Formula	Space group	Case	Functional	Remark	Result
LiNiCr(PO₄)₂	Cm, No. 8	-	ML-r2SCAN+U	-	effective mass of electrons 8 m_0
monoclinic Ni₃Sn₄(100) on top of monoclinic YTaO₄(001)	-	-	ML-r2SCAN+rVV10	this method failed a lab check	work per unit area to separate the interface into two free surfaces 1.2 J/m²
bromine in palladium at 650 K	-	-	ML-r2SCAN	-	Gibbs free energy of grain boundary segregation -0.8 eV
erbium hafnium sulfide (Er₂HfS₅)	Pnma, No. 62	-	ML-r2SCAN	-	formation energy from the elements -2.2 eV per atom
manganese cadmium phosphide (MnCdP₈)	P-1, No. 2	(100) surface	ML-r2SCAN+rVV10	-	ionisation energy 4.8 eV
erbium scandium sulfide (Er₃ScS₆)	P2₁/m, No. 11	Er vacancy defect, in the growth regime where the defect forms most readily	ML-r2SCAN with HSE06 band edges	further charges may be stable	formation energy for EF in the middle of the band gap 1.7 eV
In₀.₅Al₀.₁₂₅Ga₀.₃₇₅As/Hg₀.₁₂₅Zn₀.₅₆₂₅Cd₀.₁₈₇₅Mg₀.₁₂₅Se interface (substrate: Zn₀.₇₅Cd₀.₂₅Se(001))	-	-	ML-HSE06 with spin–orbit coupling	this method failed a lab check	valence band offset Ev(In₀.₅Al₀.₁₂₅Ga₀.₃₇₅As) − Ev(Hg₀.₁₂₅Zn₀.₅₆₂₅Cd₀.₁₈₇₅Mg₀.₁₂₅Se) 0.8 eV
1L h-BN supported on IrO₂(110)	-	-	ML-r2SCAN+rVV10 with HSE06 band edges	this method failed a lab check	n-type Schottky barrier height 4.0 eV
hafnium vanadium nickel arsenide (Hf₄VNi₄As₄)	I4/m, No. 87	-	ML-r2SCAN	-	bulk modulus K 167 GPa
rubidium francium oxide (RbFrO)	P4/nmm, No. 129	temperature: 300 K	ML-r2SCAN	-	lattice thermal conductivity without isotope scattering 0.8 W m⁻¹ K⁻¹
Sr2GaGeN	P21/m	Gd on Sr's site	ML-r2SCAN with HSE06 band edges	further charges may be stable; 4f levels left out	(+/0) charge transition level above the VBM 0.5 eV
a-SiO₂/a-HfO₂ heterostructure with a ternary oxide interlayer of 50 cation% Mg and 50 cation% Ta	-	-	ML-r2SCAN	a learned potential made the glass; this method failed a lab check; the HfO2 is largely crystalline	change in threshold voltage -0.16 V
C2/m CoGe(100) on P212121 As2O5(110)	-	-	ML-r2SCAN+rVV10 with HSE06 band edges	this method failed a lab check	n-type Schottky barrier height 0.7 eV
InSbS₃	Cc, No. 9	temperature: 300 K	ML-r2SCAN+rVV10	-	lattice thermal conductivity without isotope scattering 0.9 W m⁻¹ K⁻¹
LaMgZr₄AlIn	Pmma, No. 51	-	ML-r2SCAN	-	bare plasma frequency ωpl 2.6 eV
cesium rubidium magnesium bromide (Cs₂RbMgBr₅)	Immm, No. 71	-	ML-r2SCAN+rVV10	-	estimated band-gap energy 4.3 eV
manganese cobalt boride (MnCoB₂)	Amm2, No. 38	-	ML-PBEsol	-	room-temperature resistivity 28 μΩ cm
Ta14Nb8HgBi4	P-3m1	-	ML-r2SCAN	-	shear modulus of elasticity 31 GPa
amorphous W82Si18	-	-	ML-r2SCAN	a learned potential made the glass	density 16.5 g/cc
strontium copper hafnium oxide (SrCu₂HfO₄)	P2/c, No. 13	-	ML-r2SCANh	without LO-TO splitting	highest-frequency Γ mode without LO–TO splitting 766 cm⁻¹
barium lead zirconium oxide (Ba₄PbZr₃O₁₂)	Im-3m, No. 229	substitutional N on the O site	ML-HSE06	further charges may be stable	(0/-) charge transition level above the VBM 1.9 eV
manganese rhodium germanide (MnRh₄Ge₆)	C2, No. 5	(10-1) surface	ML-r2SCAN	-	surface energy σ 1.2 J/m²
cubic SiC₂N₄(110) on top of monoclinic Cu₂SiSe₃(010)	-	-	ML-r2SCAN+rVV10	this method failed a lab check	work per unit area to separate the interface into two free surfaces 0.5 J/m²
amorphous Tb0.7Hf0.3O1N0.43 on GaN	-	-	ML-r2SCAN with hybrid band edges	a learned potential made the glass; this method failed a lab check; 4f levels left out	electron tunneling barrier 1.1 eV
HfSi₃Sn₂O₁₂	P-3m1, No. 164	-	ML-r2SCAN	-	shear modulus of elasticity 88 GPa
magnesium yttrium nitride (Mg₄YN₄)	R-3m, No. 166	(0001) surface	ML-RPBE	-	ΔE_H (RPBE) -1.2 eV
Al0.125Ga0.875N/In0.1875Al0.0625Ga0.75N on AlN(0001)	-	-	ML-HSE06 with spin–orbit coupling	this method failed a lab check	valence band offset Ev(Al₀.₁₂₅Ga₀.₈₇₅N) − Ev(In₀.₁₈₇₅Al₀.₀₆₂₅Ga₀.₇₅N) -0.4 eV
CaPb4S5	R-3m	-	ML-HSE06	-	estimated band-gap energy 1.3 eV
Ba₈Ag₂As₅P₅Pt₈	P222₁, No. 17	(100) surface	ML-r2SCAN+rVV10	-	ionisation energy 3.3 eV
thallium antimony disulfide (TlSbS₂)	C2/c, No. 15	(100) surface	ML-r2SCAN	-	surface energy σ 0.1 J/m²
rhombohedral B(01-12) on top of cubic TiN(100)	-	-	ML-r2SCAN+rVV10	this method failed a lab check	work per unit area to separate the interface into two free surfaces 2.4 J/m²
Ra₂LiNb₂FeO₉	C2, No. 5	-	ML-r2SCAN	without LO-TO splitting	highest-frequency Γ mode without LO–TO splitting 814 cm⁻¹